Neural-network predictions for known or invented materials (not simulated directly):

When CuSrI3 in R-3 is calculated with ML-HSE06+D3, the formation energy is -1.18 eV/atom. We ran ML-r²SCAN on Au2V2As2O in I4/mmm and found that its formation energy is -0.64 eV/atom. We ran ML-r²SCAN on Mg₆MnGe in Pmmn and found that its formation energy is -0.01 eV/atom. When Ti₂In₂Co₃Rh in Cm is calculated with ML-r²SCAN, the formation energy is -0.31 eV/atom. When Ca₂BaZn₃ in Cmmm is calculated with ML-r²SCAN, the formation energy is -0.18 eV/atom. We ran ML-revTPSS on RhAl₃SiC₄ in C2/m and found that its formation energy is -0.05 eV/atom. We ran ML-r2SCAN+rVV10 on Bi2ZnZrO6 in P-3m1 and found that its formation energy is -1.96 eV/atom. We ran ML-r2SCAN+U on BiSrO₃ in R3c and found that its formation energy is -1.98 eV/atom. We ran ML-r2SCAN+rVV10 on GaTcIrI₂F₈ in C2/c and found that its formation energy is -1.90 eV/atom. When MnCo₈ in I4/mmm is calculated with ML-PBEsol, the formation energy is 0.04 eV/atom. When Sc₄Bi₃Te in Cmmm is calculated with ML-r2SCAN+rVV10, the formation energy is -1.00 eV/atom. When LaYRhGe₄B₂ in I4mm is calculated with ML-r²SCAN, the formation energy is -0.56 eV/atom.